Surrogate-model predictions

formula & functional & ideal work of separation [J m-2] \\
\hline
P3$_1$21 Te(10$\bar{1}$0)/I4/mmm Rb$_2$HgO$_2$(001) interface & estimated r2SCAN+rVV10 & 0.23 \\